Learned estimates of DFT results for possibly hypothetical materials

hexagonal SnLiP (P6$_{3}$mc) (for T = 300 K) was studied in ML-r2SCAN+rVV10, where its κ$_{L}$ (isotopically pure) equals 6 W/m-K.
Within an ML model of the study of adsorption in HSE06+D4 (starting from r2SCAN+rVV10's structures), the (10-11) surface of CaHgTe2 (R3m) is found to have a HSE06-D4 adsorption energy of CO of -0.4 eV.